A fitted model's guesses for possibly hypothetical materials (not first-principles results).

## Al0.6875Ga0.3125Sb/Zn0.5625Mg0.4375Se0.125Te0.875 heterojunction grown on GaSb(001)
ML-HSE06+SOC results
remark: this method failed a lab check
conduction-band edge of Zn0.5625Mg0.4375Se0.125Te0.875 above that of Al0.6875Ga0.3125Sb: 0.00 eV

## CdS0.625Te0.375/MgS0.25Se0.75 on ZnTe(001)
ML-HSE06+SOC results
remark: this method failed a lab check
conduction-band edge of MgS0.25Se0.75 above that of CdS0.625Te0.375: 1.10 eV

## GaAs/GaAs0.4375P0.5625 heterojunction grown on GaAs(110)
ML-HSE06+SOC results
remark: this method failed a lab check
conduction-band edge of GaAs0.4375P0.5625 above that of GaAs: 0.19 eV

## Zn0.0625Cd0.9375S/In0.25Al0.625Ga0.125As on InP(001)
ML-HSE06+SOC results
remark: this method failed a lab check
conduction-band edge of In0.25Al0.625Ga0.125As above that of Zn0.0625Cd0.9375S: 0.71 eV

## In0.375Al0.625P/GaP heterojunction grown on In0.1875Al0.5625Ga0.25As(110)
ML-HSE06+SOC results
remark: this method failed a lab check
conduction-band edge of GaP above that of In0.375Al0.625P: -0.15 eV

## GaAs/In0.5625Al0.0625Ga0.375P on AlAs0.875Sb0.125(001)
ML-HSE06+SOC results
remark: this method failed a lab check
conduction-band edge of In0.5625Al0.0625Ga0.375P above that of GaAs: 0.20 eV

## In0.375Ga0.625As0.125Sb0.875/In0.3125Al0.6875As0.9375P0.0625 heterojunction grown on InAs(001)
ML-HSE06+SOC results
remark: this method failed a lab check
conduction-band edge of In0.3125Al0.6875As0.9375P0.0625 above that of In0.375Ga0.625As0.125Sb0.875: 0.19 eV

## GaAs0.0625Sb0.9375/In0.1875Ga0.8125As0.5Sb0.5 on Al0.875Ga0.125As(001)
ML-HSE06+SOC results
remark: this method failed a lab check
conduction-band edge of In0.1875Ga0.8125As0.5Sb0.5 above that of GaAs0.0625Sb0.9375: -0.13 eV

## Al0.125Ga0.875As/Al0.5Ga0.5P heterojunction grown on GaAs(001)
ML-HSE06+SOC results
remark: this method failed a lab check
conduction-band edge of Al0.5Ga0.5P above that of Al0.125Ga0.875As: -0.18 eV

## AlP/Al0.5Ga0.5As0.625Sb0.375 heterojunction grown on GaAs(001)
ML-HSE06+SOC results
remark: this method failed a lab check
conduction-band edge of Al0.5Ga0.5As0.625Sb0.375 above that of AlP: 0.63 eV

## In0.1875Ga0.8125As0.6875Sb0.3125/GaAs0.25Sb0.75 heterojunction grown on InAs(001)
ML-HSE06+SOC results
remark: this method failed a lab check
conduction-band edge of GaAs0.25Sb0.75 above that of In0.1875Ga0.8125As0.6875Sb0.3125: 0.34 eV

## In0.5Al0.0625Ga0.4375As/MgS heterojunction grown on InP(110)
ML-HSE06+SOC results
remark: this method failed a lab check
conduction-band edge of MgS above that of In0.5Al0.0625Ga0.4375As: 0.94 eV

## Zn0.75Mg0.25Te/GaP heterojunction grown on InAs0.6875P0.3125(001)
ML-HSE06+SOC results
remark: this method failed a lab check
conduction-band edge of GaP above that of Zn0.75Mg0.25Te: -1.12 eV

## In0.5625Al0.4375P/In0.6875Al0.3125As0.625P0.375 heterojunction grown on GaAs(001)
ML-HSE06+SOC results
remark: this method failed a lab check
conduction-band edge of In0.6875Al0.3125As0.625P0.375 above that of In0.5625Al0.4375P: -0.20 eV

## Si0.9375Ge0.0625/Si0.96875Ge0.03125 on Si0.40625Ge0.59375(001)
ML-HSE06+SOC results
remark: this method failed a lab check
conduction-band edge of Si0.96875Ge0.03125 above that of Si0.9375Ge0.0625: -0.02 eV

## Hg0.6875Zn0.3125Te/Hg0.125Cd0.875Te heterojunction grown on CdTe(001)
ML-HSE06+SOC results
remark: this method failed a lab check
conduction-band edge of Hg0.125Cd0.875Te above that of Hg0.6875Zn0.3125Te: 0.55 eV

## GaAs0.5Sb0.5/Al0.625Ga0.375As heterojunction grown on AlAs(001)
ML-HSE06+SOC results
remark: this method failed a lab check
conduction-band edge of Al0.625Ga0.375As above that of GaAs0.5Sb0.5: 0.10 eV

## In0.5Al0.1875Ga0.3125P/Si0.9375Ge0.0625 heterojunction grown on GaAs(001)
ML-HSE06+SOC results
remark: this method failed a lab check
conduction-band edge of Si0.9375Ge0.0625 above that of In0.5Al0.1875Ga0.3125P: -0.78 eV

## Al0.625Ga0.375As0.8125Sb0.1875/Si0.0625Ge0.9375 heterojunction grown on GaAs(110)
ML-HSE06+SOC results
remark: this method failed a lab check
conduction-band edge of Si0.0625Ge0.9375 above that of Al0.625Ga0.375As0.8125Sb0.1875: -0.10 eV

## GaP/In0.375Al0.625P heterojunction grown on AlAs0.4375P0.5625(001)
ML-HSE06+SOC results
remark: this method failed a lab check
conduction-band edge of In0.375Al0.625P above that of GaP: -0.12 eV

## GaP0.625Sb0.375/InP heterojunction grown on GaP0.625Sb0.375(110)
ML-HSE06+SOC results
remark: this method failed a lab check
conduction-band edge of InP above that of GaP0.625Sb0.375: -0.40 eV

## GaAs0.625Sb0.375/In0.75Al0.25As0.3125P0.6875 heterojunction grown on In0.125Ga0.875As(001)
ML-HSE06+SOC results
remark: this method failed a lab check
conduction-band edge of In0.75Al0.25As0.3125P0.6875 above that of GaAs0.625Sb0.375: -0.01 eV

## InAs0.4375P0.5625/In0.625Al0.0625Ga0.3125As heterojunction grown on InP(001)
ML-HSE06+SOC results
remark: this method failed a lab check
conduction-band edge of In0.625Al0.0625Ga0.3125As above that of InAs0.4375P0.5625: -0.11 eV

## AlAs0.0625P0.9375/GaAs0.5625P0.4375 heterojunction grown on InAs(110)
ML-HSE06+SOC results
remark: this method failed a lab check
conduction-band edge of GaAs0.5625P0.4375 above that of AlAs0.0625P0.9375: -0.28 eV

## Al0.3125Ga0.6875Sb/Cd0.375Mg0.625Se heterojunction grown on In0.75Al0.25As(001)
ML-HSE06+SOC results
remark: this method failed a lab check
conduction-band edge of Cd0.375Mg0.625Se above that of Al0.3125Ga0.6875Sb: -0.53 eV

## GaAs/InAs0.375P0.625 heterojunction grown on InP(001)
ML-HSE06+SOC results
remark: this method failed a lab check
conduction-band edge of InAs0.375P0.625 above that of GaAs: -0.09 eV

## AlAs0.875Sb0.125/In0.0625Al0.5625Ga0.375As0.4375Sb0.5625 on InP(001)
ML-HSE06+SOC results
remark: this method failed a lab check
conduction-band edge of In0.0625Al0.5625Ga0.375As0.4375Sb0.5625 above that of AlAs0.875Sb0.125: 0.41 eV

## In0.625Al0.375As/In0.4375Al0.1875Ga0.375As0.6875Sb0.3125 heterojunction grown on InP(001)
ML-HSE06+SOC results
remark: this method failed a lab check
conduction-band edge of In0.4375Al0.1875Ga0.375As0.6875Sb0.3125 above that of In0.625Al0.375As: 0.00 eV

## Zn0.75Mg0.25Se/InAs0.75Sb0.25 heterojunction grown on InP(001)
ML-HSE06+SOC results
remark: this method failed a lab check
conduction-band edge of InAs0.75Sb0.25 above that of Zn0.75Mg0.25Se: -0.78 eV

## Si0.4375Ge0.5625/Al0.8125Ga0.1875As0.5625P0.4375 on GaAs(001)
ML-HSE06+SOC results
remark: this method failed a lab check
conduction-band edge of Al0.8125Ga0.1875As0.5625P0.4375 above that of Si0.4375Ge0.5625: 0.06 eV

## Si0.96875Ge0.03125/Si0.71875Ge0.28125 heterojunction grown on Si0.5Ge0.5(001)
ML-HSE06+SOC results
remark: this method failed a lab check
conduction-band edge of Si0.71875Ge0.28125 above that of Si0.96875Ge0.03125: 0.22 eV

## CdS/In0.3125Al0.6875As0.875P0.125 on InAs(001)
ML-HSE06+SOC results
remark: this method failed a lab check
conduction-band edge of In0.3125Al0.6875As0.875P0.125 above that of CdS: 0.65 eV